Crystal	Space group	Case	Method	Remark	Result
SrBi2B4O10	#14	O vacancy (V_{O})	ML-r2SCAN with HSE06 band edges	further charges may be stable	(1+/0) donor level above the valence band 2.76 eV
P21/c MoO2(10-1) on Fdd2 Y3Ge5(010)	-	-	ML-r2SCAN+rVV10	this method failed a lab check	work of separation 1.82 J/m2
Hf3Ta4Se16	I-43m	-	ML-HSE06	-	estimated band-gap energy 0.87 eV
amorphous SiO2–Sc2O3–La2O3 (71.8 mol% SiO2, 15.4 mol% Sc2O3, 12.8 mol% La2O3)	-	-	ML-r²SCAN	a learned potential made the glass	ΔE_form -3.28 eV/atom
CaMg3(CO3)4	#155	Mg interstitial (Mg_{i})	ML-r2SCAN with HSE06 band edges	further charges may be stable	(1+/0) donor level above the valence band 4.85 eV
fcc Cu	-	sulfur dissolved at low concentration	ML-r²SCAN	-	enthalpy of solution from the pure element 0.70 eV
Sr3GaSn6B2Ir2Ru4	#123	-	ML-r²SCAN	-	estimated band-gap energy 0.00 eV
GdBr2Cl	Pm	(121) surface	ML-r2SCAN+rVV10	-	surface formation energy 0.22 J/m2